Estimated by a model fitted to DFT

CaF2 in Fm-3m, Au atom at an interstitial site [-1], fluorite-type
functional: surrogate r2SCAN
migration enthalpy: 1.08 eV

wurtzite GaN in P63mc, B on Ga's site next to interstitial vanadium (V, which isn't a vacancy)
functional: ML-estimated HSE
binding energy for EF at midgap (isolated defects minus complex): 1.22 eV

CdTe in F-43m, antimony hopping via vacancies, zinc-blende, on Cd's site, paired with a vacancy of Cd, charge -1
functional: ML-estimated r2SCAN
long-range migration barrier: 1.39 eV

quartz-type GeO2, substitutional In on the Ge sublattice beside F at an O site
functional: surrogate HSE06
pair binding energy (F_O(+1) + In_Ge(0) → F_O–In_Ge(+1)): 0.94 eV